Surrogate-model predictions

Q: What does ML-predicted HSE06 give for La on Ga's site next to Mg on Zn's site in InGaZnO4 (P2/m) (an ordered alloy)?
A: The pair binding energy (La(Ga)[2+] + Mg(Zn)[0] ⇌ (La(Ga)–Mg(Zn))[2+], > 0 is attractive) is 0.04 eV.

Task: estimate the ML-estimated HSE06 result for the Na-H pair (Na(Al)–H(i)) in corundum (Al2O3) (remark: shallow levels aren't counted).
Answer: double donor level (2+/+) above Ev 0.28 eV

Task: estimate the ML-predicted HSE06 result for the Lu-H pair (Lu(Ti)–H(i)) in rutile (TiO2).
Answer: pair binding energy (neutral pair from neutral constituents, > 0 is attractive) 2.84 eV

Q: What does ML-HSE06 give for Ga on C's site next to interstitial Li in 4H-SiC (P63mc)?
A: The pair binding energy (Ga(C)[+] + Li(i)[+] ⇌ (Ga(C)–Li(i))[2+], > 0 is attractive) is 0.24 eV.

Task: estimate the ML-estimated HSE06 result for Se on Si's site next to interstitial Co in diamond cubic Si (Fd-3m).
Answer: pair binding energy (Se(Si)[+] + Co(i)[+] ⇌ (Se(Si)–Co(i))[2+], > 0 is attractive) -0.22 eV

Q: What does ML-estimated r2SCAN give for the Sr–vacancy pair moving on the Mg sublattice in rock-salt MgO (q = -2)?
A: The migration barrier is 2.37 eV.

Q: What does ML-estimated HSE06 give for diffusion of interstitial Cr in wurtzite AlN (q = +1)?
A: The migration barrier is 2.15 eV.

Task: estimate the surrogate HSE06 result for the F-Nb pair (FP–NbGa) in cubic GaP (remark: shallow levels aren't counted).
Answer: double donor level (2+/+) above Ev 0.91 eV

Task: estimate the ML-estimated HSE06 result for the Ca-Na pair (Ca(Y)–Na(i)) in bixbyite Y2O3 (remark: shallow levels aren't counted).
Answer: donor level (+/0) below Ec 5.29 eV

Task: estimate the surrogate HSE06 result for the C-P pair (CSi–PO) in α-quartz SiO2.
Answer: pair binding energy (C(Si)[+] + P(O)[2+] ⇌ (C(Si)–P(O))[3+], > 0 is attractive) 3.72 eV

Task: estimate the ML-estimated HSE06 result for Si on O's site next to interstitial Fe in HfZrO4 (Pc) (an ordered alloy).
Answer: pair binding energy (Si(O)[2-] + Fe(i)[0] ⇌ (Si(O)–Fe(i))[2-], > 0 is attractive) 0.8 eV

Task: estimate the ML-predicted HSE06 result for the Be-vacancy pair (BeAl–VLa) in rhombohedral LaAlO3 (No. 167).
Answer: pair binding energy (Be(Al)[+] + V(La)[0] ⇌ (Be(Al)–V(La))[+], > 0 is attractive) 1.13 eV